Approximate values: calculated results with some random noise added.

Going by approximate HSE06 hybrid DFT, the E_b (energy cost of separating the pair) for n-type limit, E_F = E_c for a defect pair of N at the O position and Hf at the Y position in bixbyite yttria should be about 0.01 eV.
Approximate HSE06 hybrid DFT predicts the E_b (energy cost of separating the pair) for (Zn_Al–Cu_i)^2+ formed from Zn_Al^0 + Cu_i^2+ for a defect pair of Cu in an interstitial position and Zn at the Al position in α-aluminum oxide (R-3c) (remark: Zn_Al–Cu_i(+2) can rearrange into a lower defect; Zn_Al–Cu_i can rearrange into a lower defect) to be 1.5 eV.
If approximate PBE0 is used for a defect pair of Y at the Zr position and Ta at the Zr position in monoclinic zirconium dioxide, the resulting E_b (energy cost of separating the pair) for (Ta_Zr–Y_Zr)^0 formed from Ta_Zr^+ + Y_Zr^- is 0.49 eV.
In the approximate r2SCAN meta-GGA description of a defect pair of N at the O position and N at the O position in hafnon (hafnium silicate), the E_b (energy cost of separating the pair) for (N_O–N_O)^2- formed from N_O^- + N_O^- is about -0.55 eV.
The approximate r2SCAN meta-GGA functional places the E_b (energy cost of separating the pair) for (N_S–N_S)^2- formed from N_S^- + N_S^- for a defect pair of N at the S position and N at the S position in 2H-tungsten disulfide (P63/mmc) (remark: N_S–N_S(-2) has its parts in two layers) at about 0.45 eV.
The approximate HSE06 hybrid DFT E_b (energy cost of separating the pair) for (N_O–Sr_La)^2+ formed from N_O^3+ + Sr_La^- for a defect pair of Sr at the La position and N at the O position in rhombohedral LAO is about 0.7 eV.
The predicted E_b (energy cost of separating the pair) for (C_O–Si_Hf)^+ formed from C_O^+ + Si_Hf^0 for a defect pair of Si at the Hf position and C at the O position in ordered Hf0.5Zr0.5O2 (Pc, an ordered alloy), using approximate HSE06 hybrid DFT, is 2.4 eV.
Approximate HSE06 hybrid DFT | a defect pair of F in an interstitial position and B at the Si position in α-quartz silica (P3221) (remark: B_Si–F_i(0) can rearrange into a lower defect; B_Si–F_i can rearrange into a lower defect; F_i(+1) can rearrange into a lower defect; F_i can rearrange into a lower defect) | E_b (energy cost of separating the pair) for p-type limit, E_F = E_v | about 1.15 eV
Question: For Al on C's site next to P on C's site in C (Fd-3m), what is the E_b (energy cost of separating the pair) for E_F = E_v + E_g/2 in approximate HSE06 hybrid DFT? Answer: about -0.28 eV.
Here the E_b (energy cost of separating the pair) for (C_Si–P_Si)^0 formed from C_Si^- + P_Si^+ for a defect pair of P at the Si position and C at the Si position in beta-silicon nitride is given by approximate HSE06 hybrid DFT as about 1.73 eV.
